These calculated values have been blurred a little, so none is exact.

[approximate HSE06] The binding energy Eb (isolated defects minus complex) for (B_Si-B_Si)′′ formed from B_Si′ + B_Si′ for a complex of boron incorporated on the silicon sublattice and boron incorporated on the silicon sublattice (BSi–BSi) in beta-trisilicon tetranitride (P6₃/m) is -0.44 eV.
Result for a complex of a vacancy on the carbon sublattice and phosphorus incorporated on the silicon sublattice (VC–PSi) in 4H-carborundum (P6₃mc), approximate HSE06 level, binding energy Eb (isolated defects minus complex) for EF = Ev + Eg/2: 0.76 eV.
In this work, the binding energy Eb (isolated defects minus complex) for Fermi level at the host's own trapped hole's level for a complex of interstitial oxygen and yttrium incorporated on the lanthanum sublattice (Oᵢ–Y_La) in hexagonal lanthanum(III) oxide (P3̄m1) (remark: the host may rearrange around O_i(+2)) at the approximate HSE06 level is 0.43 eV.
The table lists the approximate HSE06 binding energy Eb (isolated defects minus complex) for Fermi level at the host's own trapped hole's level for a complex of gallium incorporated on the hafnium sublattice and aluminum incorporated on the hafnium sublattice (GaHf–AlHf) in ordered Hf₀.₅Zr₀.₅O₂ (Pc, ordered mixed crystal) (remark: the host may rearrange around Al_Hf–Ga_Hf(0); the host may rearrange around Al_Hf(+1); the host may rearrange around Ga_Hf(+1)) as 1.23 eV.
Applied to a complex of a vacancy on the phosphorus sublattice and selenium incorporated on the phosphorus sublattice (VP–SeP) in zinc-blende indium(III) phosphide, approximate HSE06 gives the binding energy Eb (isolated defects minus complex) for (Se_P-V_P)•• formed from Se_P• + V_P• as -0.02 eV.
The binding energy Eb (isolated defects minus complex) for (Ge_La-V_O)′′′ formed from Ge_La′′′ + V_O× that approximate r2SCAN assigns to Ge on La's site next to a vacancy of O in hexagonal La2O3 (P-3m1) is about 1.5 eV.
Question: For a complex of a vacancy on the oxygen sublattice and silicon incorporated on the aluminum sublattice (VO–SiAl) in theta-aluminium oxide (C2/m) (remark: Si_Al–v_O(+3) has rearranged away from the named sites), what is the binding energy Eb (isolated defects minus complex) for (Si_Al-V_O)••• formed from Si_Al• + V_O•• in approximate PBE0? Answer: about -0.71 eV.
Note that the approximate HSE06 binding energy Eb (isolated defects minus complex) for p-type limit, EF = Ev for a complex of sodium incorporated on the tin sublattice and indium incorporated on the tin sublattice (NaSn–InSn) in α-stannous oxide is about -0.23 eV.
Evaluating the binding energy Eb (isolated defects minus complex) for (Li_Zn-V_Se)′ formed from Li_Zn′ + V_Se× for a complex of a vacancy on the selenium sublattice and lithium incorporated on the zinc sublattice (VSe–LiZn) in zinc-blende ZnSe (F4̄3m) with approximate HSE06 gives 0.3 eV.
Estimated binding energy Eb (isolated defects minus complex) for (W_In-Zn_Ga)• formed from W_In•• + Zn_Ga′ for a complex of antisite zinc on the gallium sublattice and tungsten incorporated on the indium sublattice (ZnGa–WIn) in InGaZnO₄ (indium gallium zinc oxide) (P2/m, ordered mixed crystal) (approximate PBE0): about 1.01 eV.
Applied to Al on Si's site next to a vacancy of Si in 4H-SiC (P63mc) (remark: Al_Si–v_Si(-4) may not be converged; Al_Si–v_Si can rearrange into a lower defect; v_Si(-4) may not be converged; v_Si can rearrange into a lower defect), approximate HSE06 gives the binding energy Eb (isolated defects minus complex) for n-type limit, EF = Ec as -1.1 eV.
We report the approximate HSE06 binding energy Eb (isolated defects minus complex) for (Zn_Si-Hᵢ)× formed from Zn_Si′ + Hᵢ• for a complex of a hydrogen interstitial and substitutional zinc (Hᵢ–Zn_Si) in elemental silicon-I as about 1.61 eV.
According to approximate HSE06, the binding energy Eb (isolated defects minus complex) for (N_O-Zn_Sn)••• formed from N_O•••• + Zn_Sn′ for a complex of zinc incorporated on the tin sublattice and nitrogen incorporated on the oxygen sublattice (ZnSn–NO) in rutile stannic oxide (P4₂/mnm) (remark: N_O(+4) may not be converged; the host may rearrange around N_O(+4)) equals about 6.02 eV.
The table lists the approximate r2SCAN binding energy Eb (isolated defects minus complex) for (V_Ga-Hᵢ)•• formed from V_Ga• + Hᵢ• for a vacancy of Ga next to interstitial H in β-Ga2O3 (C2/m) (remark: v_Ga–H_i(+2) can rearrange into a lower defect; the host may rearrange around v_Ga–H_i(+2); v_Ga–H_i can rearrange into a lower defect; v_Ga(+1) can rearrange into a lower defect; the host may rearrange around v_Ga(+1); v_Ga can rearrange into a lower defect) as about 1.2 eV.
The value we adopt for the approximate HSE06 binding energy Eb (isolated defects minus complex) for p-type limit, EF = Ev of a complex of an oxygen interstitial and a fluorine interstitial (Oᵢ–Fᵢ) in zinc-blende Si₀.₅Ge₀.₅ (ordered mixed crystal) (remark: F_i(+1) can rearrange into a lower defect; F_i can rearrange into a lower defect) is 0.44 eV.
Here the binding energy Eb (isolated defects minus complex) for p-type limit, EF = Ev for a complex of tin incorporated on the silicon sublattice and phosphorus incorporated on the silicon sublattice (SnSi–PSi) in alpha-quartz silicon dioxide is given by approximate HSE06 as 0.45 eV.
The entry for a complex of scandium incorporated on the zirconium sublattice and carbon incorporated on the oxygen sublattice (ScZr–CO) in monoclinic zirconium oxide (P2₁/c) (remark: C_O(+6) may not be converged) records the approximate HSE06 binding energy Eb (isolated defects minus complex) for (C_O-Sc_Zr)••••• formed from C_O•••••• + Sc_Zr′ as 2.0 eV.
